Within ML-r2SCAN with HSE06's shift, a-Al–Zr–Y–B–O–N (28.7 at.% Al, 8.7 at.% Zr, 4.3 at.% Y, 1.7 at.% B, 30.5 at.% O and 26 at.% N) (remark: a learned potential made the glass; this method failed a lab check) is found to have an estimated Tauc optical gap of 3.83 eV.